Surrogate-model predictions

monoclinic zirconium oxide (space group P2<sub>1</sub>/c, no. 14), Cr diffusing interstitially, q=+2 / estimated HSE06 / migration barrier: 2.55 eV
LiTaO3 (space group R3c), Co migration by the interstitial mechanism, rhombohedral, charge +2 / ML-r²SCAN / migration barrier: 1.8 eV
3C-carborundum (space group F-43m, no. 216), vacancy-assisted diffusion of substitutional F on C sites, q=-1 / estimated HSE06 / migration barrier: 4.04 eV